Output of a DFT surrogate for real and hypothetical materials (not first-principles results):

At the ML-r²SCAN+U level, monoclinic Ni₇PbCa₈F₃₂ in P2, no. 3 shows an estimated band gap of 4.87 eV.

At the ML-r²SCAN level, hexagonal Au₃Ag₁₆Sc₁₅La₂ in P6̄m2, no. 187 shows a bulk modulus of 82 GPa.

At the ML-r²SCAN level, the neutral W vacancy in cubic Fe₂W in Fd3̄m, no. 227 (in the tungsten-rich limit) shows a defect formation energy of 2.47 eV.

At the ML-LDA level, La5Er15Al3Sn12O in P63/mcm shows a bulk modulus of 75 GPa.